ML estimates for possibly hypothetical materials

We ran ML-r²SCAN on Mo2BaGeO9(100) surface (P21) (from the bulk band edges) and found that its ionization potential is 8.30 eV.

We ran ML-HSE on the (201) facet of Ba2ZnIn4O9 (barium zinc indium oxide) (P21/m) (from the bulk band edges) and found that its ionization potential is 5.94 eV.

We ran ML-HSE on the (101) facet of SrCaNp2O8 (strontium calcium neptunium oxide) (C2/m) (from the bulk band edges) and found that its ionization potential is 6.82 eV.

When the (001) facet of CaAl2O4 (monocalcium aluminate) (Pnma) (from the bulk band edges) is calculated with ML-HSE, the ionization potential is 7.70 eV.

We ran ML-r2SCAN+U on the (210) facet of Mn(SeO3)2 (manganese(IV) selenite) (P21/c) (from the bulk band edges) and found that its ionization potential is 8.34 eV.

We ran ML-HSE on GaSiSe(10-10) surface (P63mc) (from the bulk band edges) and found that its ionization potential is 5.20 eV.

We ran ML-r2SCAN+U on CoZnBa2CF13(10-1) surface (P-1) (from the bulk band edges) and found that its ionization potential is 8.59 eV.

When W7Mn4Se7O28(110) surface (Pnma) (from the bulk band edges) is calculated with ML-r2SCAN+U, the ionization potential is 6.48 eV.

We ran ML-HSE on the (001) surface of BaTiTeO6 (P21/m) (from the bulk band edges) and found that its ionization potential is 5.85 eV.

When the (11-20) surface of Si9O17 (P31) (from the bulk band edges) is calculated with ML-r²SCAN, the ionization potential is 6.14 eV.

We ran ML-r²SCAN on Hg3CrV2I3O18(11-21) surface (P312) (from the bulk band edges) and found that its ionization potential is 6.53 eV.

When the (100) facet of Cu2MoO4 (copper molybdenum oxide) (I41/amd) (from the bulk band edges) is calculated with ML-r²SCAN, the ionization potential is 5.46 eV.

When the (001) facet of CaAgVO4 (calcium silver vanadium oxide) (P21/m) (from the bulk band edges) is calculated with ML-HSE, the ionization potential is 7.61 eV.

We ran ML-HSE on the (011) surface of KAuS (Pmma) (from the bulk band edges) and found that its ionization potential is 4.52 eV.

When the (11-1) surface of Li2(NH3)8Te2 (P-1) (from the bulk band edges) is calculated with ML-HSE, the ionization potential is 4.44 eV.

When the (112) surface of CdPdF4 (I4/mcm) (from the bulk band edges) is calculated with ML-HSE, the ionization potential is 8.09 eV.

When Ac2OTe2(101) surface (Pnma) (from the bulk band edges) is calculated with ML-r2SCAN+rVV10, the ionization potential is 5.35 eV.

We ran ML-HSE on CH3F5OZn(100) surface (Pbcm) (from the bulk band edges) and found that its ionization potential is 9.59 eV.

When C16H16N4O(1-10) surface (P-1) (from the bulk band edges) is calculated with ML-r2SCAN+rVV10, the ionization potential is 5.32 eV.

When the (100) surface of FeS(SH) (Pnma) (from the bulk band edges) is calculated with ML-r2SCAN+U, the ionization potential is 5.94 eV.

When Rb3TeF8(102) surface (I-42m) (from the bulk band edges) is calculated with ML-HSE, the ionization potential is 6.50 eV.

We ran ML-HSE on the (10-12) facet of RbNaZn2Sb2 (rubidium sodium zinc antimonide) (P-3m1) (from the bulk band edges) and found that its ionization potential is 3.97 eV.

We ran ML-HSE on the (001) surface of Mg15ZnS16 (Cmm2) (from the bulk band edges) and found that its ionization potential is 7.08 eV.

We ran ML-r²SCAN on Ca2Ge7O16(0001) surface (R-3) (from the bulk band edges) and found that its ionization potential is 5.82 eV.

When the (310) facet of In2GaN3 (indium gallium nitride) (Cmc21) (from the bulk band edges) is calculated with ML-r²SCAN, the ionization potential is 5.53 eV.

When the (010) facet of Cs2C2O4 (cesium oxalate) (Pbam) (from the bulk band edges) is calculated with ML-HSE, the ionization potential is 5.78 eV.

When the (010) surface of La2CuRuO6 (P21/c) (from the bulk band edges) is calculated with ML-r²SCAN, the ionization potential is 4.60 eV.

When the (100) facet of MgZn2Se3 (magnesium zinc selenide) (Imm2) (from the bulk band edges) is calculated with ML-HSE, the ionization potential is 6.49 eV.

We ran ML-HSE on the (101) facet of TbVH3 (terbium vanadium hydride) (Pnma) (from the bulk band edges) (remark: 4f levels left out) and found that its ionization potential is 3.95 eV.

We ran ML-HSE on CsGe8H(100) surface (P2/m) (from the bulk band edges) and found that its ionization potential is 2.46 eV.

When Al2MgSiN4(001) surface (P21) (from the bulk band edges) is calculated with ML-HSE, the ionization potential is 6.51 eV.

When the (110) facet of MgZn4Se5 (magnesium zinc selenide) (Cmc21) (from the bulk band edges) is calculated with ML-HSE, the ionization potential is 6.42 eV.